Estimates, from a fitted model

Columns: ML-estimated atomic volume [Å³]; ML-estimated modulus of rigidity [GPa]; ML-estimated thermal conductivity λ [W/(cm K)]; ML-estimated characteristic Debye temperature [K]
LiNa2S15Si6Y is 22.5, 14.5, 0.0125, 290
Ni1.86Mg0.14GeO4 is 9.99, 80, 0.081, 577
ErInO3 is 13.82, 65, 0.095, 406
Ca4NbAlO8 is 12.38, 75, 0.0188, 571
AlIn2P3 is 23.6, 37.8, 0.114, 350
EuPtSn is 23.1, 37.9, 0.089, 196
SrNd2 is 40.7, 11.7, 0.097, 150
tetragonal Rb2SCl4(H2O)2 (#136) is 19.83, 5.3, 0.0056, 176
Hf3CuN is 15.93, 89, 0.142, 299
Si3MoN4 is 10.36, 146, 0.296, 839
Sr13Gd8Zn4Pt4O37 is 13.84, 58, 0.0157, 368
BaDyCl4 is 27.8, 14.0, 0.0145, 202
Ca2BIr2 is 18.57, 45.1, 0.139, 263
Sc4Sn6F6O15 is 12.22, 72, 0.076, 498
Y4O4Se3 is 18.01, 37.7, 0.0375, 317
potassium hexabromopalladate(IV) is 30.1, 6.7, 0.0078, 142
PrAl4Os is 18.28, 65, 0.083, 365
CuAs6H6C2S10N (P21/c) is 18.25, 8.1, 0.0169, 204
hexagonal Ce2Cd6Ge3 (#189) is 22.8, 35.2, 0.0127, 231
monoclinic Ba7In2S6F8 (#12) is 22.4, 27.2, 0.0135, 260
CsSrBe2Au2O6F is 15.38, 28.2, 0.0185, 268
SrEr2Cu2Au4O12 is 12.56, 54, 0.0264, 321
Na2HfB4H20N4 is 9.29, 11.1, 0.0172, 347
tetragonal KAgTe (#129) is 30.2, 13.4, 0.0087, 171